Neural-network predictions for materials that may not exist (not first-principles results):

We ran ML-r2SCAN meta-GGA on Al3Sn2Pb4Au9 in I4 and found that its estimated energy gap is 0.00 eV.
We ran ML-r2SCAN with HSE06's shift on ZrGeSiOx glass (Zr:Ge:Si = 57:28:15) (remark: a learned potential made the glass; this method failed a lab check) and found that its estimated E_g (Tauc) is 5.33 eV.
We ran ML-r2SCAN+rVV10 on amorphous Al45Nb40Bi15 oxide (remark: a learned potential made the glass) and found that its formation energy per atom (E_form) is -2.81 eV atom⁻¹.
When CaCe4N6 in C2/m is calculated with ML-r2SCANh, the estimated energy gap is 2.14 eV.
When rhombohedral Fe4SiAgBiS9 in R3m is calculated with ML-r2SCAN meta-GGA, the rigidity modulus is 21.8 GPa.
When the trigonal CaI2(0001)/cubic LaMg(110) interface is calculated with ML-r2SCAN+rVV10 (remark: this method failed a lab check), the work of separation W_sep is 0.35 J/m².
We ran ML-r2SCAN meta-GGA on the (130) face of orthorhombic MnAg3 in Cmmm and found that its work function φ is 4.19 eV.
We ran ML-r2SCAN+rVV10 on the (011) surface of Cu2ZnGe2S5 in C2221 and found that its E_surf is 0.63 J/m².